Surrogate-model predictions

formula, space group, case, method, remark, result
diamond cubic Si, Fd-3m, complex of substitutional Pd on the Si sublattice and a C interstitial, ML-predicted HSE06, shallow levels aren't counted, ε(0/-1) referenced to the valence band edge 0.75 eV
C, Fd-3m, single Fe interstitial directly beside the Sn_C substitutional defect, estimated HSE06, shallow levels aren't counted, transition level above valence band (+2/+1) 1.04 eV
bixbyite In2O3, -, W_In substitutional defect with Se substituting for O as its nearest neighbour, surrogate HSE06, shallow levels aren't counted, +3/+2 level relative to the VBM 2.54 eV
θ-Al2O3, -, O_Al-V_O complex, ML-predicted HSE06, shallow levels aren't counted, transition level above valence band (+2/+1) 1.69 eV
α-quartz SiO2, P3221, F_O-Na_i complex, ML-HSE06, shallow levels aren't counted, 0/-2 charge-state transition energy above the VBM 7.59 eV
HfO2, Pca21, single Hf vacancy with Fe at an interstitial site as its nearest neighbour, ML-predicted HSE06, shallow levels aren't counted, thermodynamic charge transition level (-3/-4) from the valence band 4.94 eV
zinc-blende GaAs, F-43m, Si_Ga substitutional defect immediately neighbouring an interstitial Be atom, surrogate HSE06, shallow levels aren't counted, +3/+1 thermodynamic level (from VBM) 0.49 eV
wurtzite AlN, -, Be_Al substitutional defect next to one Cl atom in an interstitial position, surrogate HSE06, shallow levels aren't counted, location of ε(-1/-2) above the valence band edge 4.12 eV